Approximate values: calculated results with some random noise added.

Method: approximate PBE0; property: trap level Et − Ev (+1/0); structure: Zr on Al's site next to a vacancy of Al in wurtzite AlN (P63mc); value: 1.76 eV.
Using approximate r2SCAN, we find that the pair binding energy (> 0 is attractive) for (N_B–v_B)⁺² formed from N_B⁺² + v_B⁰ for a complex of a missing boron atom and nitrogen on the boron site (VB–NB) in h-boron nitride (remark: N_B–v_B(+2) may not be converged; N_B(+2) may not be converged; v_B can rearrange into a lower defect) is about 3.37 eV.
Q: What is the approximate r2SCAN Em (3D) for nickel-vacancy-assisted migration of nickel-site vanadium in fcc nickel? A: 1.2 eV.
The short answer is that the approximate HSE06 pair binding energy (> 0 is attractive) for neutral pair from neutral constituents for a complex of zirconium substituting for aluminum and magnesium substituting for aluminum (ZrAl–MgAl) in wurtzite aluminium nitride (P6₃mc) is about 5.1 eV.
At the approximate r2SCAN level, the lowest total energy found for defects 3.23 Å apart minus that of the nearest pair in the -1 charge state for a complex of carbon substituting for nitrogen and boron substituting for gallium (CN–BGa) in α-gallium mononitride is 0.5 eV.
For Fm-3m ZrO2(110) on Cmcm MgTi2O5(001), the valence band offset of ZrO₂ with respect to MgTi₂O₅ at the approximate r2SCAN+rVV10 with HSE06 band edges level of theory is 0.79 eV.
The approximate r2SCAN (VASP, unrelaxed) value of the segregation energy ΔE_seg vs. bulk for wide sample 3 of the Si₀.₅Ge₀.₅/amorphous Ti₀.₅₀(Si,Ge)0.50 junction with Ge replaced by Se at site 5 of atomic plane 1 (neighbour shell of 3 Ti, 1 Ge and 1 Si) is about -2.81 eV.
